Surrogate-model predictions

{"formula": "YbIn(100) deposited on HfH2(101)", "xc": "ML-estimated r2SCAN+rVV10", "work of separation W_sep [J m-2]": 1.89}
{"formula": "I41/amd Mo2N(001) on P42/mnm RuO2(100)", "xc": "ML-estimated r2SCAN+rVV10", "work of separation W_sep [J m-2]": 3.63}